Neither calculated nor measured, every value below is a machine-learned model's estimate of what the named method would find. Some random noise has been added.

[ML-HSE06] The association energy (energy released on pairing, with all species neutral) for substitutional Be on the In site with N at an interstitial site as its nearest neighbour in In2O3 (Ia-3) is about 2.8 eV.
Q: What is the ML-r2SCAN work of adhesion (energy per area to part the interface into relaxed surfaces, leaving the impurity where the energy is lower) for a film of Sb(0001) on Ta2O5(100) (B-type pentoxide structure) with 11.2 H atoms per square nanometre at the interface (remark: not checked against measurements)? A: 0.09 J/m².
For Al2O3 (C2/m) containing one Ba atom in place of a host Al atom and an empty Al lattice site as nearest neighbours, ML-HSE06 gives the binding energy (cost of moving the two defects far apart, all species neutral) as about 3.75 eV.
In ML-r2SCAN, the interface segregation energy (referenced to the dopant inside the semiconductor, negative if the best interface site attracts it) associated with a single Al atom replacing Si at the interface between amorphous Ti0.8Si0.2O2 and SiGe(001) (remark: an idealized interface; a learned potential made the glass) is -0.9 eV.
In ML-r2SCAN+rVV10, the separation energy per unit area (after relaxation, impurity kept on the side that minimizes the energy) associated with TaN-ended Ta2N(10-11) (ε-Fe2N structure) covered first with 1.1e15 atoms/cm² of O and then with Mo(110) (remark: this method has passed no lab check, and failed one on pairs that react) is 2.4 J/m2.
The defect-pair binding energy (all species neutral, positive for attraction) for the vanadium interstitial immediately neighbouring the Ge-on-Zn substitution in ZnS (F-43m), according to ML-HSE06, is about 2.9 eV.
When a defect pair in monolayer WS2 with a single Na atom replacing W next to a single Ta adatom (remark: all defects neutral) is treated with ML-HSE06, the pairwise binding energy is 7.1 eV.
The ML-HSE06 number for the complex binding energy (sum of the two neutral formation energies minus that of the neutral pair) of the Zr adatom adjacent to C on the S sublattice in monolayer WS2 is about 3.9 eV.
